Estimated by a model fitted to DFT

I41md TaAs(001) on Pnma HfSi(210) by ML-predicted r2SCAN+rVV10 => interfacial work of separation 3.64 J/m^2
orthorhombic ZrGeTe4 (010) grown on tetragonal TmOI (001) by ML-predicted r2SCAN+rVV10 => interfacial work of separation 0.2 J/m^2
rhombohedral B (01-12) grown on orthorhombic GeAsSe (001) by ML-predicted r2SCAN+rVV10 => interfacial work of separation 1.95 J/m^2
cubic La (100) grown on monoclinic TaSb2 (10-1) by ML-predicted r2SCAN+rVV10 => interfacial work of separation 2.49 J/m^2
cubic Ba3SnO (110) grown on tetragonal YSi2 (001) by ML-predicted r2SCAN+rVV10 => interfacial work of separation 1.05 J/m^2
P21/m HfTe3(001) on I-42d CuInSe2(110) by ML-predicted r2SCAN+rVV10 (remark: this method failed a lab check: work of separation) => interfacial work of separation 0.4 J/m^2
cubic ZrB12 (100) grown on rhombohedral Ti2O3 (01-12) by ML-predicted r2SCAN+rVV10 => interfacial work of separation 2.71 J/m^2
tetragonal WSi2 (110) grown on hexagonal SrAgP (10-12) by ML-predicted r2SCAN+rVV10 (remark: this method failed a lab check: work of separation) => interfacial work of separation 1.82 J/m^2
cubic HoMg (100) grown on tetragonal TaO2 (110) by ML-predicted r2SCAN+rVV10 => interfacial work of separation 3.13 J/m^2
tetragonal CuAu (001) grown on cubic Pd13Te3 (100) by ML-predicted r2SCAN+rVV10 => interfacial work of separation 3.36 J/m^2
cubic TmTl (100) grown on tetragonal Cu2ZnGeS4 (001) by ML-predicted r2SCAN+rVV10 (remark: this method failed a lab check: work of separation) => interfacial work of separation 3.35 J/m^2
hexagonal InN (11-20) grown on cubic CdS (110) by ML-predicted r2SCAN+rVV10 => interfacial work of separation 0.95 J/m^2
Ir (001) bonded to GaPO4 (01−12) by ML-predicted r2SCAN+rVV10 (remark: this method failed a lab check: a work of adhesion's change between two substrates) => interfacial work of separation 1.14 J/m^2
monoclinic Cu6Sn5 (001) grown on cubic NbIr3 (100) by ML-predicted r2SCAN+rVV10 => interfacial work of separation 3.92 J/m^2
TiSi2 (001) [Fddd] grown on cubic YSe (100) by ML-predicted r2SCAN+rVV10 => interfacial work of separation 1.77 J/m^2
cubic PrHg (110) grown on rhombohedral LaAlO3 (10-14) by ML-predicted r2SCAN+rVV10 (remark: this method failed a lab check: work of separation) => interfacial work of separation 1.68 J/m^2
Cu (001) bonded to YB2 (10−11) by ML-predicted r2SCAN+rVV10 (remark: this method has passed no lab check, and failed one on pairs that react) => interfacial work of separation 2.89 J/m^2
Fd-3m MgAl2O4(100) on Pa-3 RuSe2(100) by ML-predicted r2SCAN+rVV10 => interfacial work of separation 1.56 J/m^2
cubic Pt (111) grown on orthorhombic IrSi (011) by ML-predicted r2SCAN+rVV10 => interfacial work of separation 3.53 J/m^2
cubic ErSb (100) grown on cubic ZrW2 (100) by ML-predicted r2SCAN+rVV10 => interfacial work of separation 2.57 J/m^2
Im-3m Ta(110) on Pa-3 RuSe2(100) by ML-predicted r2SCAN+rVV10 (remark: this method failed a lab check: work of separation) => interfacial work of separation 3.3 J/m^2
orthorhombic ScAlN2 (100) [wurtzite (11-20)] grown on 4H SiC (10-10) by ML-predicted r2SCAN+rVV10 => interfacial work of separation 2.54 J/m^2
orthorhombic CoGe2 (111) grown on orthorhombic Ba3P4 (010) by ML-predicted r2SCAN+rVV10 (remark: this method failed a lab check: work of separation) => interfacial work of separation 1.39 J/m^2
tetragonal FeNi (001) grown on tetragonal CuAl2 (110) by ML-predicted r2SCAN+rVV10 => interfacial work of separation 3.36 J/m^2